Surrogate-model predictions

LaGa<sub>2</sub> (10-12) on CuAl (11-2); ML-estimated r²SCAN+rVV10; work of separation: 2.26 J/m²
Sn (100) on InGaN<sub>2</sub> (110) [wurtzite (10-10)]; ML-estimated r²SCAN+rVV10 (remark: this method failed a lab check: work of separation); work of separation: 1.51 J/m²
Al<sub>3</sub>Sc (111) on antifluorite-type Li<sub>2</sub>O (111); ML-estimated r²SCAN+rVV10 (remark: this method failed a lab check: a work of adhesion's change between two substrates); work of separation: 0.57 J/m²
I4/mmm Ba2ZrO4(001) on Fm-3m SrS(100); ML-estimated r²SCAN+rVV10; work of separation: 1.21 J/m²
P-6m2 WC(11-20) on Pm-3m Ti3InN(100); ML-estimated r²SCAN+rVV10; work of separation: 4.26 J/m²
P63/mcm Hf5Si3(0001) on I4122 CdAs2(100); ML-estimated r²SCAN+rVV10 (remark: this method failed a lab check: work of separation); work of separation: 2.97 J/m²
Pnma IrSi(011) on P63/mmc Er(10-10); ML-estimated r²SCAN+rVV10; work of separation: 4.26 J/m²
RuAl (110) on Mo-terminated A15-type Mo<sub>3</sub>Si (001); ML-estimated r²SCAN+rVV10 (remark: this method has passed no lab check, and failed one on pairs that react); work of separation: 3.9 J/m²